Machine-learning estimates (not first-principles results).

Within ML-r2SCAN with HSE06 band edges, EuSi2 in contact with AlN(0001) (remark: this method failed a lab check) is found to have an electron barrier of 1.80 eV.
Within ML-r2SCAN with HSE06 band edges, Sc5Si3 in contact with ZnO(0001) (remark: this method failed a lab check) is found to have an electron barrier of -0.51 eV.
Zr2Si on F-terminated diamond(111) was studied in ML-r2SCAN with HSE06 band edges (remark: this method failed a lab check), where its electron barrier equals 0.45 eV.
TiSi2 on β-Ga2O3(100) was studied in ML-r2SCAN with HSE06 band edges (remark: this method failed a lab check), where its electron barrier equals 0.19 eV.
TiB2 on Si(111) was studied in ML-r2SCAN with HSE06 band edges (remark: this method failed a lab check), where its electron barrier equals 0.45 eV.
Within ML-r2SCAN with HSE06 band edges, La3In in contact with SiGe(110) (remark: this method failed a lab check) is found to have an electron barrier of 0.66 eV.
Within ML-r2SCAN with HSE06 band edges, NiGa in contact with AlGaN2(0001) (remark: this method failed a lab check) is found to have an electron barrier of 1.97 eV.
Within ML-r2SCAN with HSE06 band edges, Re in contact with Si(111), with B segregation (remark: this method failed a lab check) is found to have an electron barrier of 0.59 eV.
ErS in contact with O-terminated diamond(100) was studied in ML-r2SCAN with HSE06 band edges (remark: this method failed a lab check; 4f levels left out), where its electron barrier equals 4.02 eV.
Sc3CoC4 in contact with O-terminated diamond(100) was studied in ML-r2SCAN with HSE06 band edges (remark: this method failed a lab check), where its electron barrier equals 3.64 eV.
Hf2Cu in contact with AlN(000-1) was studied in ML-r2SCAN with HSE06 band edges (remark: this method failed a lab check), where its electron barrier equals 1.15 eV.
Within ML-r2SCAN with HSE06 band edges, CaGe2 in contact with 6H-SiC(000-1) (remark: this method failed a lab check) is found to have an electron barrier of 2.70 eV.